Surrogate-model predictions for real and hypothetical materials (not simulated directly)

Calculations on the (110) surface of Sr4O [Cmce] with ML-r2SCAN+rVV10 yield a vacuum work function of 2.69 eV.